Task: estimate the ML-r2SCAN+rVV10 result for Sr$_{4}$Tm$_{2}$Cu$_{3}$Rh$_{3}$S$_{13}$ [P$\bar{3}$1m] (temp. 300 K).
Answer: phonon thermal conductivity of the isotopically pure crystal 1.68 W m-1 K-1

Task: estimate the ML-DFT-r2SCAN result for Zn11SiSnP10 [Pbcm].
Answer: isotropic average of the lattice thermal conductivity tensor at 300 K without isotopic disorder (phonon Boltzmann equation, r2SCAN meta-GGA) 1.99 W m-1 K-1

Q: What does ML-r2SCAN+rVV10 give for Bi$_{2}$Te$_{3}$ (bismuth telluride) [Pmn2$_{1}$]?
A: The isotropic average of the lattice thermal conductivity tensor at 300 K without isotopic disorder (phonon Boltzmann equation, r2SCAN meta-GGA) is 1.03 W m-1 K-1.

Q: What does ML-DFT-r2SCAN give for Ba$_{7}$Sr$_{3}$Y$_{18}$Ge$_{2}$O$_{41}$ [P$\bar{1}$] (temp. 300 K)?
A: The phonon thermal conductivity of the isotopically pure crystal is 2.35 W m-1 K-1.

Q: What does ML-DFT-r2SCAN give for CaIr$_{2}$As$_{2}$ [P3$_{2}$21] (temp. 300 K)?
A: The phonon thermal conductivity of the isotopically pure crystal is 2.91 W m-1 K-1.

Q: What does ML-DFT-r2SCAN give for Bi4SeS5 [P21/m] (at 300 K)?
A: The phonon thermal conductivity of the isotopically pure crystal is 1.00 W m-1 K-1.

Q: What does ML-DFT-r2SCAN give for Rb2AgOF6 [Pccn] (at 300 K)?
A: The phonon thermal conductivity of the isotopically pure crystal is 0.73 W m-1 K-1.

Q: What does ML-DFT-r2SCAN give for BaMg$_{2}$V$_{2}$O$_{8}$ [R$\bar{3}$] (temp. 300 K)?
A: The phonon thermal conductivity of the isotopically pure crystal is 3.4 W m-1 K-1.